Surrogate-model predictions for known or invented materials

Calculations on Ru2LaGe2(001) surface (I4/mmm) with ML-r²SCAN yield a vacuum work function of 2.1 eV.

Calculations on BiMn8(211) surface (I4/mmm) with ML-r2SCAN+rVV10 yield a vacuum work function of 3.9 eV.

Calculations on MgIrW(311) surface (F-43m) with ML-r²SCAN yield a vacuum work function of 4.0 eV.

With ML-GGA-PBEsol, we obtain for the (100) surface of BaY4Cu5 (P4/mmm) a vacuum work function of 3.4 eV.

Calculations on BiY6As2S3(010) surface (C2/m) with ML-r²SCAN yield a vacuum work function of 2.9 eV.

With ML-r²SCAN, we obtain for Nb2Ti2SrO6(110) surface (P4/mmm) a vacuum work function of 3.2 eV.

With ML-r²SCAN, we obtain for NiTi2(103) surface (I4/mmm) a vacuum work function of 4.1 eV.

Calculations on Ru2TiO6(301) surface (P21/c) with ML-r²SCAN yield a vacuum work function of 5.8 eV.

With ML-r²SCAN, we obtain for the (015) surface of HfNb2Re (Immm) a vacuum work function of 3.7 eV.

With ML-r²SCAN, we obtain for RhNb2C(10-10) surface (P63/mmc) a vacuum work function of 4.2 eV.

With ML-r2SCAN+rVV10, we obtain for the (102) surface of ScSb (P4/mmm) a vacuum work function of 4.0 eV.

Calculations on CuPd9Ni2(103) surface (P4/mmm) with ML-r²SCAN yield a vacuum work function of 4.9 eV.